Machine-learning estimates, not calculations

Crystal	Symmetry	System	Method	Remark	Result
zinc-blende ZnS	-	Li occupying one Zn site as a nearest neighbour of one Si atom in place of a host S atom	ML-HSE06	shallow levels aren't counted	energy of the +3/+1 transition above the valence band top 0.25 eV
SiC	P63mc	Mn on the C site paired with a C vacancy in charge state -1, 4H	surrogate r2SCAN	-	hopping barrier for long-range diffusion 4.12 eV
wurtzite AlN	P63mc	Al monovacancy directly beside Re on the Al sublattice	ML-estimated HSE06	-	binding energy (attraction positive) for Re_Al(+1) + v_Al(-1) → Re_Al–v_Al(0) 2.63 eV
NiSi	-	Sc_Ni with a neighbouring V_Ni, orthorhombic	ML-estimated r2SCAN	-	rate-limiting migration barrier 2.51 eV
low quartz (SiO2)	-	Cu on the Si sublattice in the first coordination shell of interstitial C	surrogate HSE06	-	binding energy (positive if they attract) (Cu_Si(0) + C_i(+2) → Cu_Si–C_i(+2)) 3.59 eV
MgO	Fm-3m	C_O substitution next to a Li_i interstitial	ML-predicted HSE06	shallow levels aren't counted	0/-1 charge-state transition energy above the VBM 3.78 eV
HfO2	Pca21	N on O's site next to interstitial Cr	ML-predicted HSE06	-	charge-neutral pair binding energy 2.56 eV
hafnon, HfSiO4	-	interstitial C atom as a nearest neighbour of the Cl interstitial	ML-estimated HSE06	-	binding energy of the complex formed via C_i(-2) + Cl_i(-1) → C_i–Cl_i(-3) 0.43 eV
Hf0.5Zr0.5O2 in hafnia's polar orthorhombic form, with Hf and Zr in alternate (001) planes	-	Ba on Zr's site next to Si on Hf's site	ML-predicted HSE06	-	equilibrium binding energy at mid-gap 1.14 eV
rutile SnO2	-	interstitial vanadium diffusion, charge state +2	estimated r2SCAN meta-GGA	-	migration barrier 0.95 eV
beta-Si3N4	P63/m	nearest-neighbor pair of La on the Si site and a Be atom occupying a Si site	ML-HSE06	shallow levels aren't counted	-1/-2 transition level relative to the CBM (downward) 3.72 eV
θ-Al2O3	-	nearest-neighbour pair of the O vacancy and the W-on-Al substitution	ML-HSE06	-	neutral-state association energy 1.39 eV
C	Fd-3m	Ti_C bound to a nearest-neighbour C vacancy in charge state -1, diamond-cubic	estimated r2SCAN	-	migration barrier 8.27 eV
CaF2	Fm-3m	nearest-neighbor pair of tin substituting for calcium and a Na_Ca substitution	ML-predicted HSE06	-	pair binding energy (Na_Ca(-1) + Sn_Ca(-1) → Na_Ca–Sn_Ca(-2)) -0.27 eV
cubic BN	-	Ca on B's site next to a vacancy of B	ML-estimated HSE06	-	stabilization energy of the pair in Ca_B(0) + v_B(0) → Ca_B–v_B(0) 3.13 eV
silicon	-	interstitial Cl next to interstitial Cr	ML-predicted HSE06	-	E_B (neutral) 1.07 eV
bcc Ta	-	interstitial F atom	ML-predicted r2SCAN	-	migration energy 0.79 eV
TaC	-	F in interstitial configuration, rock-salt	ML-predicted r2SCAN	-	energy barrier for diffusion (excluding formation) 1.14 eV
zinc-blende InP	-	C on In's site next to Ga on P's site	estimated HSE06	-	complex binding energy, C_In(+1) + Ga_P(+1) → C_In–Ga_P(+2) 1.14 eV
wurtzite GaN	P63mc	substitutional Si on the N site directly beside Be at a site normally held by Ga	ML-predicted HSE06	-	binding energy (positive if they attract) (between neutral defects) 2.11 eV
monoclinic ZrO2	-	complex of a Ti_Zr substitution and interstitial Co	ML-predicted HSE06	shallow levels aren't counted	-1/-2 ionization level above the VBM 4.95 eV
diamond-cubic Ge	Fd-3m	Sn on Ge's site next to interstitial Cu	estimated HSE06	-	defect-pair binding energy for Sn_Ge(0) + Cu_i(+1) → Sn_Ge–Cu_i(+1) 0 eV
α-quartz GeO2	P3121	nearest-neighbor pair of Si in place of one Ge atom and Al substituting for Ge	ML-predicted HSE06	-	complex binding energy, Al_Ge(0) + Si_Ge(0) → Al_Ge–Si_Ge(0) 0.17 eV
zinc-blende BAs	-	La on B's site next to Li on B's site	surrogate HSE06	shallow levels aren't counted	thermodynamic charge transition level (-1/-2) from the valence band 1.06 eV